# Machine-learning estimates (not first-principles results)

WCr3La2Sr2O12 (C2/m, #12) / ML-r2SCAN+U / gap slope with pressure: -8 meV/GPa
ZnSnF6 (R-3) / ML-r2SCAN / gap slope with pressure: 6 meV/GPa
V4CaNa2S12 (P4/nbm, #125) / ML-r2SCAN / gap slope with pressure: -30 meV/GPa
Cu7TiMg7As9H7O42 (I-4, #82) / ML-r2SCAN / gap slope with pressure: -4 meV/GPa
Ta3Nb2Ag15S20 (P-42m, #111) / ML-r2SCAN+rVV10 / gap slope with pressure: 17 meV/GPa
Ga2Si2O7 (Fd-3m, #227) / ML-r2SCAN / gap slope with pressure: 54 meV/GPa
AlNaO2 (Pbca, #61) / ML-r2SCAN+U / gap slope with pressure: 68 meV/GPa
WMnF6 (R-3, #148) / ML-r2SCAN+U / gap slope with pressure: -15 meV/GPa
VCu2Ba2F12 (P-1, #2) / ML-r2SCAN+U / gap slope with pressure: -18 meV/GPa
Ba2SiAs4 (I-42d, #122) / ML-r2SCAN / gap slope with pressure: -14 meV/GPa
SiTeS (Ima2, #46) / ML-r2SCAN+rVV10 / gap slope with pressure: -236 meV/GPa
AlCsP2O7 (P21/c, #14) / ML-r2SCAN+U / gap slope with pressure: 84 meV/GPa